Note: every value here is a machine-learned estimate of the named method's result; none was calculated or measured. Some random noise has been added.

System: the W_i defect added to a vacancy decorated with one P on adjacent substitutional sites in diamond-cubic Ge (Fd-3m); functional: estimated HSE06; interstitial trapping energy (energy before capture minus energy after, neutral charge states throughout): 3.2 eV.
Based on estimated HSE06, the total binding energy for a monovacancy with one As and one Ga substituted in its first shell in diamond-cubic Ge (Fd-3m) (remark: all defects neutral) is estimated at 2.3 eV.
For a system consisting of the silver–carbon complex (Ag_W–Cᵢ) in 2H-tungsten disulphide, the estimated HSE06 binding energy E_b (isolated defects minus complex) for neutral pair from neutral constituents is about 1.3 eV.
Estimated HSE06 interstitial trapping energy for molybdenum at an interstitial site held at a vacancy with three Sb on neighbouring lattice sites in diamond cubic Si (Fd-3m) (remark: all defects neutral): 1.8 eV.
For one arsenic atom in place of a host Si atom at the interface of Mo3Ge on Si(100) (remark: an idealized interface), the segregation energy per atom (most stable interface position minus a position inside the semiconductor) expected from estimated r2SCAN is about -1.1 eV.
We report the estimated HSE06 binding energy E_b (neutral defects, > 0 is attractive) for a S–Pd defect pair (S(i)–Pd(i)) in diamond cubic silicon as 0.79 eV.
